At the ML-DFT (r2SCAN) level, BaCr₄Al₈ (space group No. 139) shows a bulk modulus K of 79 GPa. At the ML-DFT (r2SCAN) level, Sr₃Sb₃Pd₈F₂₄ (space group No. 166) shows an E_form of -2.2 eV atom⁻¹. According to ML-r2SCAN+rVV10, non-crystalline Zr₂₀Te₈₀ (remark: a learned potential made the glass) has a volumetric mass density of 5.5 g/cc. According to ML-r2SCAN+rVV10, Pb (111) on top of GeO₂ (110) (rutile type) (remark: this method failed a lab check) has a work of separation W_sep of 0.8 J/m². According to ML-r2SCAN and HSE06, ordered TlSbTe₀.₂₅S₁.₇₅ (space group No. 8) has an electronic part of the relative permittivity (ε_el) of 12. According to ML-DFT (r2SCAN), Ti16Ga3SiC8 (space group R-3m) has a Drude plasma energy ħΩ_p of 2.4 eV. According to ML-r2SCAN+U, FeGeF7 (space group C2221) has a bulk modulus K of 48 GPa. At the ML-DFT (r2SCAN) level, NaGaSi₂O₆ (space group No. 61) shows an E_form of -2.7 eV atom⁻¹.